Estimates for ideal, clean interfaces

| formula | functional | remark | work of separation [J/m²] |
|---|---|---|---|
| R32 Ni3S2 (10-11) covered by Pm-3m YAg (110) | ML-predicted r²SCAN+rVV10 | - | 2.46 |
| Cmcm TiSi2 (021) covered by Fd-3m LaRu2 (110) | ML-predicted r²SCAN+rVV10 | - | 4.13 |
| Pmn21 Cu2MgSiS4 (010) covered by Pm-3m FeCo (110) | ML-predicted r²SCAN+rVV10 | this method failed a lab check: work of separation | 1.58 |
| P6/mmm FeSn (20-21) covered by Pnma NiGe (001) | ML-predicted r²SCAN+rVV10 | - | 2.07 |
| Fm-3m PbSe (100) covered by I-43d Sc4C3 (110) | ML-predicted r²SCAN+rVV10 | - | 1.9 |
| Zr(0001) on TiAl-ended Ti3AlN(001) (antiperovskite structure) | ML-predicted r²SCAN+rVV10 | this method has passed no lab check, and failed one on pairs that react | 3.48 |
| Pnma GeSe (100) covered by P63/mmc MnAs (10-10) | ML-predicted r²SCAN+rVV10 | this method failed a lab check: work of separation | 0.45 |
| I-42m V3S (101) covered by I4/mcm Ir3Si (101) | ML-predicted r²SCAN+rVV10 | - | 4.51 |